Estimated by a model fitted to DFT

surrogate HSE predicts that the K<sub>Si</sub>–As<sub>Hf</sub> center in zircon-type hafnium(IV) silicate (remark: shallow levels aren't counted) has a trap depth E<sub>c</sub> − E<sub>t</sub> (1−/2−) of 4.68 eV.
estimated HSE predicts that the O<sub>i</sub>–Cu<sub>i</sub> center in monoclinic hafnium(IV) oxide (remark: shallow levels aren't counted) has a trap depth E<sub>c</sub> − E<sub>t</sub> (2+/0) of 3.82 eV.
surrogate HSE predicts that the Re<sub>Si</sub>–P<sub>Si</sub> center in alpha-quartz silicon(IV) oxide (remark: shallow levels aren't counted) has a trap depth E<sub>c</sub> − E<sub>t</sub> (1−/2−) of 0.56 eV.
surrogate HSE predicts that the Cl<sub>i</sub>–Sn<sub>Ge</sub> center in α-quartz germanium(IV) oxide [P3<sub>1</sub>21] (remark: shallow levels aren't counted) has a trap depth E<sub>c</sub> − E<sub>t</sub> (0/1−) of 2.04 eV.
estimated HSE predicts that the Li<sub>Zr</sub>–C<sub>O</sub> center in ordered Hf<sub>0.5</sub>Zr<sub>0.5</sub>O<sub>2</sub> [Pc] (alloy in an ordered configuration) (remark: shallow levels aren't counted) has a trap depth E<sub>c</sub> − E<sub>t</sub> (3+/1+) of 2.77 eV.
ML-estimated HSE predicts that the O<sub>i</sub>–Te<sub>O</sub> center in bixbyite diindium trioxide [Ia-3] (remark: shallow levels aren't counted) has a trap depth E<sub>c</sub> − E<sub>t</sub> (5+/2+) of 1.8 eV.
estimated HSE gives the H<sub>i</sub>–Fe<sub>i</sub> center in 4H-carborundum [P6<sub>3</sub>mc] (remark: shallow levels aren't counted) a trap depth E<sub>c</sub> − E<sub>t</sub> (0/1−) of 0.17 eV.
surrogate HSE predicts that the Mn<sub>Si</sub>–As<sub>Zr</sub> center in zircon (ZrSiO<sub>4</sub>) (remark: shallow levels aren't counted) has a trap depth E<sub>c</sub> − E<sub>t</sub> (2+/1+) of 5.08 eV.
surrogate HSE predicts that the C<sub>i</sub>–Zr<sub>Ga</sub> center in β-gallium sesquioxide [C2/m] (remark: shallow levels aren't counted) has a trap depth E<sub>c</sub> − E<sub>t</sub> (2+/1+) of 1.45 eV.
ML-estimated HSE gives the Nb<sub>Si</sub>–Ge<sub>Si</sub> center in beta-trisilicon tetranitride (remark: shallow levels aren't counted) a trap depth E<sub>c</sub> − E<sub>t</sub> (1−/2−) of 1.21 eV.
estimated HSE predicts that interstitial vanadium paired with a Na-on-Ca substitution in fluorite calcium difluoride (remark: shallow levels aren't counted) has a trap depth E<sub>c</sub> − E<sub>t</sub> (1+/0) of 3.51 eV.
surrogate HSE predicts that the Ni<sub>i</sub>–Li<sub>i</sub> center in gallium mononitride (remark: shallow levels aren't counted) has a trap depth E<sub>c</sub> − E<sub>t</sub> (3+/2+) of 2.88 eV.
estimated HSE gives the N<sub>O</sub>–In<sub>Zr</sub> center in monoclinic zirconium(IV) oxide [P2<sub>1</sub>/c] (remark: shallow levels aren't counted) a trap depth E<sub>c</sub> − E<sub>t</sub> (6+/4+) of 4.88 eV.
estimated HSE predicts that the Ca<sub>Al</sub>–C<sub>Al</sub> center in aluminium arsenide (remark: shallow levels aren't counted) has a trap depth E<sub>c</sub> − E<sub>t</sub> (1−/2−) of 0.1 eV.
ML-estimated HSE gives the Si<sub>As</sub>–Al<sub>Ga</sub> center in gallium monoarsenide (remark: shallow levels aren't counted) a trap depth E<sub>c</sub> − E<sub>t</sub> (0/1−) of 1.34 eV.
ML-HSE gives the H<sub>i</sub>–Sb<sub>Si</sub> center in zinc-blende Si<sub>0.5</sub>Ge<sub>0.5</sub> (alloy in an ordered configuration) (remark: shallow levels aren't counted) a trap depth E<sub>c</sub> − E<sub>t</sub> (2+/0) of 1.04 eV.
estimated HSE gives Al on La's site next to P on O's site in hexagonal La2O3 [P-3m1] (remark: shallow levels aren't counted) a trap depth E<sub>c</sub> − E<sub>t</sub> (7+/5+) of 3.89 eV.
surrogate HSE predicts that the Si<sub>B</sub>–C<sub>B</sub> center in c-boron nitride (remark: shallow levels aren't counted) has a trap depth E<sub>c</sub> − E<sub>t</sub> (2+/0) of 1.75 eV.
surrogate HSE gives the S<sub>O</sub>–C<sub>O</sub> center in rutile tin(IV) oxide (remark: shallow levels aren't counted) a trap depth E<sub>c</sub> − E<sub>t</sub> (6+/4+) of 1.75 eV.
ML-predicted HSE predicts that Lu on Si's site next to interstitial Cr in diamond cubic Si [Fd-3m] (remark: shallow levels aren't counted) has a trap depth E<sub>c</sub> − E<sub>t</sub> (2+/1+) of 1.03 eV.